Machine-learning estimates, not calculations

Formula & Symmetry & Case & Functional & Migration barrier [eV] \\
\hline
MgO & - & C$_{\mathrm{i}}$ diffusion, q = -2 & surrogate DFT-r2SCAN & 2.24 \\
ZnSe & - & Ga$_{\mathrm{i}}$ diffusion, q = -1 & surrogate DFT-r2SCAN & 0.94 \\
anatase TiO$_{2}$ & - & migration of the Zn$_{\mathrm{Ti}}$–V$_{\mathrm{Ti}}$ pair, q = -6 & surrogate DFT-HSE06 & 2.06 \\
YF3 & Pnma & Au migration by the interstitial mechanism, orthorhombic, charge +2 & ML-DFT-r2SCAN & 1.66 \\